| Compound | Symmetry | Functional | Remark | Result |
|---|---|---|---|---|
| HoCoIn5 | Pmmm | ML-r²SCAN | - | shear elastic modulus 41.1 GPa |
| Ta$_4$MnCrB$_5$ | Cm | ML-r2SCAN, quasi-harmonic to first order | - | mean linear thermal expansion coefficient at 300 K from r2SCAN 5.4 10⁻⁶/K |
| Mg$_4$Zr$_3$TiNi$_4$O$_{16}$ | P3 | ML-r2SCAN+U | - | estimated band gap 3.24 eV |
| CaZn$_2$As$_2$(0001) (P$\bar{3}$m1)/V$_2$O$_5$(001) (P2$_1$/m) | - | ML-r2SCAN+rVV10 | this method failed a lab check | interfacial work of separation 0.69 J m⁻² |